* cubic Cu4Zn9 in I-43m: ML-r²SCAN, quasi-harmonic to first order mean linear thermal expansion at 300 K by r2SCAN 18.7 10⁻⁶/K
* Al18.2Si8.7Ca6.7B5.9O60.4 glass: ML-r²SCAN+rVV10 (remark: a learned potential made the glass) Young's modulus 83 GPa